Estimated by a model fitted to DFT

- InP, complex formed by a Mn interstitial and a C dopant on a P site: ML-HSE06 hybrid DFT pairing energy (neutral pair from neutral constituents, > 0 is attractive) 1.75 eV
- C in Fd-3m, N on C's site next to interstitial Be: ML-predicted HSE06 hybrid DFT pairing energy (Fermi level in the middle of the gap, > 0 is attractive) 1.49 eV
- GaP, complex formed by a Mn interstitial and a Sc dopant on a Ga site: estimated HSE06 hybrid DFT pairing energy (Sc_Ga⁰ + Mnᵢ⁻ -> (Sc_Ga-Mnᵢ)⁻, > 0 is attractive) 0.29 eV
- GaN, complex formed by an O interstitial and a native N interstitial: ML-predicted HSE06 hybrid DFT pairing energy (Nᵢ⁺ + Oᵢ⁺ -> (Nᵢ-Oᵢ)²⁺, > 0 is attractive) 1.42 eV
- alpha-quartz GeO₂ in P3₁21, complex formed by an O antisite on the Ge site and a Na dopant on a Ge site: estimated HSE06 hybrid DFT pairing energy (Na_Ge⁰ + O_Ge⁺ -> (Na_Ge-O_Ge)⁺, > 0 is attractive) 2.83 eV
- cubic BAs, complex formed by a S dopant on an As site and an As antisite on the B site: ML-HSE06 hybrid DFT pairing energy (As_B⁰ + S_As⁺ -> (As_B-S_As)⁺, > 0 is attractive) 1.23 eV
- tetragonal SrTiO3 in I4/mcm, vacancy of O next to interstitial vanadium (V, which isn't a vacancy): surrogate HSE06 hybrid DFT pairing energy (Vac_O²⁺ + vanadiumᵢ²⁺ -> (Vac_O-vanadiumᵢ)⁴⁺, > 0 is attractive) 0.03 eV
- Si2N2O in Cmc21, La on Si's site next to S on O's site: ML-predicted HSE06 hybrid DFT pairing energy (La_Si⁺ + S_O²⁺ -> (La_Si-S_O)³⁺, > 0 is attractive) 3.01 eV
- 4H-SiC, complex formed by a Zn dopant on a C site and a N dopant on a C site: ML-predicted HSE06 hybrid DFT pairing energy (N_C⁺ + Zn_C⁻ -> (N_C-Zn_C)⁰, > 0 is attractive) 0.89 eV
- zircon-type HfSiO₄, complex formed by a Mn interstitial and a N dopant on an O site: ML-predicted HSE06 hybrid DFT pairing energy (Fermi level at the valence band maximum, > 0 is attractive) -4.09 eV
- hexagonal La₂O₃, complex formed by a Cu interstitial and an Al dopant on a La site: ML-HSE06 hybrid DFT pairing energy (Al_La⁺ + Cuᵢ²⁺ -> (Al_La-Cuᵢ)³⁺, > 0 is attractive) 0.7 eV
- Si, complex formed by a Mn interstitial and a F interstitial: surrogate HSE06 hybrid DFT pairing energy (Fᵢ⁺ + Mnᵢ⁺ -> (Fᵢ-Mnᵢ)²⁺, > 0 is attractive) 0.39 eV
- ordered Hf₀.₅Zr₀.₅O₂ in Pc, complex formed by a native Hf interstitial and a Fe dopant on a Zr site, compositionally ordered alloy: surrogate HSE06 hybrid DFT pairing energy (Fermi level in the middle of the gap, > 0 is attractive) 2.36 eV
- InGaZnO₄ in P2/m, complex formed by a Hf dopant on an In site and a Ge dopant on a Ga site, compositionally ordered alloy: surrogate HSE06 hybrid DFT pairing energy (Ge_Ga⁺ + Hf_In⁺ -> (Ge_Ga-Hf_In)²⁺, > 0 is attractive) -0.2 eV
- rutile (TiO₂), complex formed by an In dopant on a Ti site and a Fe dopant on a Ti site: estimated HSE06 hybrid DFT pairing energy (Fe_Ti⁺ + In_Ti⁻ -> (Fe_Ti-In_Ti)⁰, > 0 is attractive) 0.15 eV
- BN in F-43m, As on N's site next to Mg on B's site: ML-HSE06 hybrid DFT pairing energy (As_N²⁺ + Mg_B⁺ -> (As_N-Mg_B)³⁺, > 0 is attractive) 3.26 eV